# Estimates from a network trained on simulations for possibly hypothetical materials

Calculations on interstitial Al diffusion in tetragonal CuAl2 (space group I4/mcm) (path: the easiest) with ML-r²SCAN on a learned potential's paths yield an activation energy for migration of 0.28 eV.